{"formula": "TiCu2Al/Cd2SeTe(001) Schottky junction", "xc": "ML-DFT (r2SCAN)", "interface energy [J/m2]": 0.63}
{"formula": "LaPd3/AlN(000-1) Schottky junction", "xc": "ML-DFT (r2SCAN)", "interface energy [J/m2]": 1.65}
{"formula": "Ti3Au/InAlP2(001) Schottky junction", "xc": "ML-DFT (r2SCAN)", "interface energy [J/m2]": -0.35}
{"formula": "PdGe/F-terminated diamond(110) Schottky junction", "xc": "ML-DFT (r2SCAN)", "interface energy [J/m2]": -3.67}
{"formula": "AuCu/Ga2AsSb(001) Schottky junction", "xc": "ML-DFT (r2SCAN)", "interface energy [J/m2]": 0.56}
{"formula": "LaPb3/AlGaN2(0001) Schottky junction", "xc": "ML-DFT (r2SCAN)", "interface energy [J/m2]": 0.79}
{"formula": "Ni2P/GaN(0001) Schottky junction", "xc": "ML-DFT (r2SCAN)", "interface energy [J/m2]": 1.31}
{"formula": "LaC2/Si(001) Schottky junction, with Te segregation", "xc": "ML-DFT (r2SCAN)", "interface energy [J/m2]": 0.12}
{"formula": "RhSi/ZnTe(110) Schottky junction", "xc": "ML-DFT (r2SCAN)", "interface energy [J/m2]": 1.37}
{"formula": "VIr3/CdZnTe2(001) Schottky junction", "xc": "ML-DFT (r2SCAN)", "interface energy [J/m2]": 1.43}
{"formula": "HfZn2/Si(001) Schottky junction, with Hf segregation", "xc": "ML-DFT (r2SCAN)", "interface energy [J/m2]": 0.33}
{"formula": "NbAl3/InGaP2(001) Schottky junction", "xc": "ML-DFT (r2SCAN)", "interface energy [J/m2]": 0.94}
{"formula": "ZrMo2/InP(001) Schottky junction", "xc": "ML-DFT (r2SCAN)", "interface energy [J/m2]": -0.45}
{"formula": "Ti3SiC2/InP(110) Schottky junction", "xc": "ML-DFT (r2SCAN)", "interface energy [J/m2]": -0.86}
{"formula": "ZrW2 on Cd2SeTe(110)", "xc": "ML-DFT (r2SCAN)", "interface energy [J/m2]": 0.69}
{"formula": "PdSn4/CdSe(0001) Schottky junction", "xc": "ML-DFT (r2SCAN)", "interface energy [J/m2]": 0.39}
{"formula": "PdGa5 on α-Ga2O3(0001)", "xc": "ML-DFT (r2SCAN)", "interface energy [J/m2]": 0.82}
{"formula": "LaGe/GaN(000-1) Schottky junction", "xc": "ML-DFT (r2SCAN)", "interface energy [J/m2]": 0.95}
{"formula": "MoNi3/AlGaSb2(001) Schottky junction", "xc": "ML-DFT (r2SCAN)", "interface energy [J/m2]": 0.51}
{"formula": "YC2/AlGaN2(0001) Schottky junction", "xc": "ML-DFT (r2SCAN)", "interface energy [J/m2]": 0.70}
{"formula": "LaSn3/4H-SiC(0001) Schottky junction", "xc": "ML-DFT (r2SCAN)", "interface energy [J/m2]": 1.43}
{"formula": "VRh/InGaAs2(001) Schottky junction", "xc": "ML-DFT (r2SCAN)", "interface energy [J/m2]": 0.51}
{"formula": "PtGe/O-terminated diamond(001) Schottky junction", "xc": "ML-DFT (r2SCAN)", "interface energy [J/m2]": -0.89}
{"formula": "Sb/AlN(0001) Schottky junction", "xc": "ML-DFT (r2SCAN)", "interface energy [J/m2]": 1.91}